Surrogate-model predictions for known or invented materials (not first-principles results).

When a europium-on-barium substitution in BaO [P63/mmc] (at the defect's most favorable μ limit) is calculated with ML-r2SCAN with HSE06 band edges (remark: further charges may be stable), the formation energy at the VBM for charge state +2 is -2.40 eV.